Estimates, from a fitted model

For each compound: ML-estimated Debye temperature [kelvin]; ML-estimated bulk modulus [GPa]; ML-estimated enthalpy of formation [eV/atom]; ML-estimated Young's modulus [GPa]; ML-estimated thermal conductivity [W/(cm K)]
Mn2GeC, 457, 154, -0.14, 190, 0.139
Ta0.89Zr0.11, 244, 178, -0.03, 160, 0.296
cubic NiZr2Ti (Im-3m, cubic), 262, 110, -0.27, 90, 0.092
Nb10S19, 299, 56, -1.19, 79, 0.122
Ca2Se4Si, 247, 40.0, -1.56, 48, 0.0164
Ba9Sr6Sb6Si2O10, 233, 47.5, -2.27, 65, 0.0106
In0.81Fe0.19Sb, 193, 51, -0.11, 60, 0.076
RhTbSb5, 237, 82, -0.58, 100, 0.104